Learned estimates of DFT results for real and hypothetical materials (not first-principles results):

## tetragonal RbBiCu₂F₈ [I422, no. 97], (001) face, from the bulk band edges
ML-HSE06 results
ionization potential (IP): 7.98 eV

## Rb2Sc2In2O7 [P-31m], (2-1-11) surface, from the bulk band edges
ML-r²SCAN results
ionization potential (IP): 5.02 eV

## Tl3IrCl6 [P21/c], (100) surface, from the bulk band edges
ML-HSE06 results
ionization potential (IP): 6.04 eV

## monoclinic TiSe₄ [C2/c, no. 15], (111̄) face, from the bulk band edges
ML-r2SCAN+rVV10 results
ionization potential (IP): 5.01 eV

## tetragonal PtAlNbO₆ [P4₂nm, no. 102], (100) face, from the bulk band edges
ML-HSE06 results
ionization potential (IP): 8.61 eV

## orthorhombic Cs₃InAs₃Pb₃S₁₅ [Pna2₁, no. 33], (120) face, from the bulk band edges
ML-r2SCAN+rVV10 results
ionization potential (IP): 5.22 eV

## cubic Ba₆ZrTa₅In₃O₂₅ [Fm3̄m, no. 225], (111) face, from the bulk band edges
ML-HSE06 results
ionization potential (IP): 5.71 eV

## monoclinic Pd(SeO₃)₂ [P2₁/c, no. 14], (012) face, from the bulk band edges
ML-r²SCAN results
ionization potential (IP): 8.12 eV

## MnP2S6 [C2], (11-1) surface, from the bulk band edges
ML-r2SCAN+rVV10 results
ionization potential (IP): 6.32 eV

## tetragonal Ag₂BeSiS₄ [I4̄2m, no. 121], (001) face, from the bulk band edges
ML-r²SCAN results
ionization potential (IP): 4.65 eV

## hexagonal BaHfSi₃O₉ [P6̄c2, no. 188], (0001) face, from the bulk band edges
ML-r²SCAN results
ionization potential (IP): 3.81 eV

## trigonal Cs₂PdC₂ [P3̄m1, no. 164], (112̄0) face, from the bulk band edges
ML-HSE06 results
ionization potential (IP): 3.25 eV

## LiFe(SO4)(OH) [P21/c], (111) surface, from the bulk band edges
ML-HSE06 results
ionization potential (IP): 5.83 eV

## trigonal SrMg₂Sb₂ [P3̄m1, no. 164], (101̄2) face, from the bulk band edges
ML-r2SCAN+rVV10 results
ionization potential (IP): 4.11 eV

## orthorhombic Ca₂MgAs₂ [Cmc2₁, no. 36], (130) face, from the bulk band edges
ML-r2SCAN+rVV10 results
ionization potential (IP): 3.66 eV

## monoclinic TiFe₂O₆ [C2/m, no. 12], (131) face, from the bulk band edges
ML-HSE06 results
ionization potential (IP): 7.81 eV